Estimated by a model fitted to DFT

Task: estimate the surrogate r²SCAN+rVV10 result for Pna21 BiInO3(010) on Pm-3m BaZrO3(110).
Answer: work of separation 2.58 J m-2

Task: estimate the surrogate r²SCAN+rVV10 result for F-43m AlSb (110) on a Pbcn Rh2S3 (010) substrate.
Answer: work of separation 1.69 J m-2

Task: estimate the surrogate r²SCAN+rVV10 result for I4/mmm Th2N2Te(101) on R-3m RbDyS2(0001).
Answer: work of separation 0.75 J m-2

Task: estimate the surrogate r²SCAN+rVV10 result for W (110)/BeO (11−20) (remark: this method failed a lab check: a work of adhesion's change between two substrates).
Answer: work of separation 1.37 J m-2

Task: estimate the surrogate r²SCAN+rVV10 result for Fm-3m Au (111) on a Fd-3m LuRh2 (100) substrate.
Answer: work of separation 3.25 J m-2

Task: estimate the surrogate r²SCAN+rVV10 result for R-3m SmSI (0001) on a Fm-3m CaF2 (111) substrate.
Answer: work of separation 0.21 J m-2

Task: estimate the surrogate r²SCAN+rVV10 result for Fm-3m ZrC (100) on a Pm-3m SrTiO3 (100) substrate (remark: this method failed a lab check: work of separation).
Answer: work of separation 1.62 J m-2

Q: What does surrogate r²SCAN+rVV10 give for Pm-3n V3Sn (110) on an I-42m Zr3GeO8 (001) substrate (remark: this method failed a lab check: work of separation)?
A: The work of separation is 2.88 J m-2.

Task: estimate the surrogate r²SCAN+rVV10 result for P4/nmm InBi (001) on a P4/nmm Ta2Se (001) substrate.
Answer: work of separation 0.43 J m-2

Q: What does surrogate r²SCAN+rVV10 give for I-42d CuGaSe2 (101) on a Pnma LaLuO3 (001) substrate?
A: The work of separation is 1.24 J m-2.

Task: estimate the surrogate r²SCAN+rVV10 result for Fm-3m Ca (110) on an I-42m Zr3GeO8 (101) substrate (remark: this method failed a lab check: work of separation).
Answer: work of separation 2.19 J m-2

Q: What does surrogate r²SCAN+rVV10 give for Cmcm HfGe2 (010) on a Cmc2_1 Rb2S3 (010) substrate (remark: this method failed a lab check: work of separation)?
A: The work of separation is 1.87 J m-2.

Q: What does surrogate r²SCAN+rVV10 give for Pm-3m HoMg (110) on a Fd-3m HfMo2 (111) substrate?
A: The work of separation is 3.35 J m-2.

Task: estimate the surrogate r²SCAN+rVV10 result for Fm-3m TiN(100) on Pnma PtGe(001).
Answer: work of separation 1.4 J m-2

Task: estimate the surrogate r²SCAN+rVV10 result for P63/mmc Mg(10-11) on P6/mmm AlB2(10-12).
Answer: work of separation 2.02 J m-2

Q: What does surrogate r²SCAN+rVV10 give for Fm-3m Co2MnGa (100) on a R-3m MgCN2 (01-12) substrate (remark: this method failed a lab check: work of separation)?
A: The work of separation is 0.91 J m-2.

Q: What does surrogate r²SCAN+rVV10 give for Cmcm BaPd (010) on a Pm-3m CoAl (110) substrate?
A: The work of separation is 1.55 J m-2.

Task: estimate the surrogate r²SCAN+rVV10 result for Pnma Ru2Si(001) on I41md NbAs(101).
Answer: work of separation 3.76 J m-2

Task: estimate the surrogate r²SCAN+rVV10 result for R-3m CdCN2 (01-12) on a Pnna GeAsSe (001) substrate.
Answer: work of separation 0.29 J m-2

Task: estimate the surrogate r²SCAN+rVV10 result for P-62m NaO (10-10) on a R-3m KPrO2 (10-14) substrate.
Answer: work of separation 0.87 J m-2

Task: estimate the surrogate r²SCAN+rVV10 result for I4/mmm Gd2BiO2 (001) on a Pm-3m YbIn (111) substrate.
Answer: work of separation 1.65 J m-2

Q: What does surrogate r²SCAN+rVV10 give for P-3m1 Ta2C(0001) on I4/mmm MoSi2(101)?
A: The work of separation is 4.72 J m-2.

Task: estimate the surrogate r²SCAN+rVV10 result for Pnma Ni2Si(100) on Pm-3m LuPd(100).
Answer: work of separation 4.2 J m-2

Task: estimate the surrogate r²SCAN+rVV10 result for Fm-3m YSe (100) on a Fm-3m Au (100) substrate.
Answer: work of separation 2.3 J m-2